Machine-learning estimates, not calculations

Compound & Functional & Work of separation [J/m²] \\
\hline
tetragonal TiAl(001)/orthorhombic ScGe2(010) stack & ML-predicted r²SCAN+rVV10 & 5.3 \\
P4/mmm TaRu(101) on Pm-3m ScPt(110) & ML-predicted r²SCAN+rVV10 & 3.4 \\